{"formula": "a-Al2O3 with a largely disordered BeTi metal gate", "xc": "ML-DFT-r2SCAN", "remark": "a learned potential made the glass", "work of separation W_sep without relaxation [J/m²]": 4.01}
{"formula": "a-Al2O3 with a PdTi metal gate", "xc": "ML-DFT-r2SCAN", "remark": "a learned potential made the glass", "work of separation W_sep without relaxation [J/m²]": 2.48}
{"formula": "a-Al2O3 with an Os3Ti metal gate", "xc": "ML-DFT-r2SCAN", "remark": "a learned potential made the glass", "work of separation W_sep without relaxation [J/m²]": 2.54}
{"formula": "a-Al2O3 with a Mn3Sr metal gate, interfacial oxygen 2 nm⁻²", "xc": "ML-DFT-r2SCAN", "remark": "a learned potential made the glass", "work of separation W_sep without relaxation [J/m²]": 2.19}
{"formula": "Mg3La on amorphous HfO2 with 2 O/nm² between them", "xc": "ML-DFT-r2SCAN", "remark": "a learned potential made the glass", "work of separation W_sep without relaxation [J/m²]": 2.86}
{"formula": "a-Al2O3 with a largely disordered Al3Ni metal gate, interfacial oxygen 7 nm⁻²", "xc": "ML-DFT-r2SCAN", "remark": "a learned potential made the glass", "work of separation W_sep without relaxation [J/m²]": 2.87}
{"formula": "a-HfSiO4 with a NiHf metal gate", "xc": "ML-DFT-r2SCAN", "remark": "a learned potential made the glass", "work of separation W_sep without relaxation [J/m²]": 2.42}
{"formula": "Zr3W on amorphous Al2O3 with 7 O/nm² between them", "xc": "ML-DFT-r2SCAN", "remark": "a learned potential made the glass", "work of separation W_sep without relaxation [J/m²]": 2.49}
{"formula": "a-SiO2 with a La3Ru metal gate", "xc": "ML-DFT-r2SCAN", "remark": "a learned potential made the glass", "work of separation W_sep without relaxation [J/m²]": 2.50}
{"formula": "a-ZrO2 with a crystalline Nb3W metal gate", "xc": "ML-DFT-r2SCAN", "remark": "a learned potential made the glass", "work of separation W_sep without relaxation [J/m²]": 3.38}
{"formula": "a-HfSiO4 with a crystalline Ir metal gate, interfacial oxygen 4.5 nm⁻²", "xc": "ML-DFT-r2SCAN", "remark": "a learned potential made the glass", "work of separation W_sep without relaxation [J/m²]": 0.92}
{"formula": "NbCu on amorphous SiO2", "xc": "ML-DFT-r2SCAN", "remark": "a learned potential made the glass", "work of separation W_sep without relaxation [J/m²]": 0.90}
{"formula": "a-HfO2 with a Co3Au metal gate, interfacial oxygen 2 nm⁻²", "xc": "ML-DFT-r2SCAN", "remark": "a learned potential made the glass", "work of separation W_sep without relaxation [J/m²]": 1.91}
{"formula": "a-HfO2 with a crystalline MoTaN2 metal gate, interfacial oxygen 7 nm⁻²", "xc": "ML-DFT-r2SCAN", "remark": "a learned potential made the glass", "work of separation W_sep without relaxation [J/m²]": 4.23}
{"formula": "a-HfO2 with a crystalline Ti3SiN4 metal gate", "xc": "ML-DFT-r2SCAN", "remark": "a learned potential made the glass", "work of separation W_sep without relaxation [J/m²]": 2.14}
{"formula": "a-SiO2 with a CuSc metal gate", "xc": "ML-DFT-r2SCAN", "remark": "a learned potential made the glass", "work of separation W_sep without relaxation [J/m²]": 2.90}
{"formula": "a-HfSiO4 with a crystalline Tc3Zr metal gate, interfacial oxygen 4.5 nm⁻²", "xc": "ML-DFT-r2SCAN", "remark": "a learned potential made the glass", "work of separation W_sep without relaxation [J/m²]": 2.21}
{"formula": "a-HfO2 with a crystalline OsTa metal gate", "xc": "ML-DFT-r2SCAN", "remark": "a learned potential made the glass", "work of separation W_sep without relaxation [J/m²]": 3.67}
{"formula": "a-Al2O3 with a Cd3Pb metal gate", "xc": "ML-DFT-r2SCAN", "remark": "a learned potential made the glass", "work of separation W_sep without relaxation [J/m²]": 0.40}
{"formula": "a-ZrO2 with an Al3Pb metal gate", "xc": "ML-DFT-r2SCAN", "remark": "a learned potential made the glass", "work of separation W_sep without relaxation [J/m²]": 1.54}
{"formula": "a-HfO2 with a Hf3Mo metal gate, interfacial oxygen 2 nm⁻²", "xc": "ML-DFT-r2SCAN", "remark": "a learned potential made the glass", "work of separation W_sep without relaxation [J/m²]": 3.70}
{"formula": "crystalline W3Ir on amorphous ZrO2", "xc": "ML-DFT-r2SCAN", "remark": "a learned potential made the glass", "work of separation W_sep without relaxation [J/m²]": 3.26}
{"formula": "a-HfSiO4 with an IrW metal gate", "xc": "ML-DFT-r2SCAN", "remark": "a learned potential made the glass", "work of separation W_sep without relaxation [J/m²]": 1.55}
{"formula": "a-HfO2 with a crystalline Ca3MoN4 metal gate, interfacial oxygen 2 nm⁻²", "xc": "ML-DFT-r2SCAN", "remark": "a learned potential made the glass", "work of separation W_sep without relaxation [J/m²]": 3.24}
{"formula": "a-Al2O3 with a Ni3Bi metal gate, interfacial oxygen 2 nm⁻²", "xc": "ML-DFT-r2SCAN", "remark": "a learned potential made the glass", "work of separation W_sep without relaxation [J/m²]": 0.90}
{"formula": "Rh3Mo on amorphous HfSiO4", "xc": "ML-DFT-r2SCAN", "remark": "a learned potential made the glass", "work of separation W_sep without relaxation [J/m²]": 1.05}
{"formula": "a-ZrO2 with an In3Ru metal gate", "xc": "ML-DFT-r2SCAN", "remark": "a learned potential made the glass", "work of separation W_sep without relaxation [J/m²]": 0.46}
{"formula": "a-HfO2 with a crystalline RuZn metal gate, interfacial oxygen 7 nm⁻²", "xc": "ML-DFT-r2SCAN", "remark": "a learned potential made the glass", "work of separation W_sep without relaxation [J/m²]": 2.55}
{"formula": "a-HfO2 with a Zr3La metal gate", "xc": "ML-DFT-r2SCAN", "remark": "a learned potential made the glass", "work of separation W_sep without relaxation [J/m²]": 3.07}
{"formula": "a-Al2O3 with a crystalline IrMo metal gate", "xc": "ML-DFT-r2SCAN", "remark": "a learned potential made the glass", "work of separation W_sep without relaxation [J/m²]": 2.37}
{"formula": "a-HfSiO4 with a Ta3Ir metal gate", "xc": "ML-DFT-r2SCAN", "remark": "a learned potential made the glass", "work of separation W_sep without relaxation [J/m²]": 2.25}
{"formula": "crystalline Mo3NbC4 on amorphous HfSiO4 with 4.5 O/nm² between them", "xc": "ML-DFT-r2SCAN", "remark": "a learned potential made the glass", "work of separation W_sep without relaxation [J/m²]": 1.63}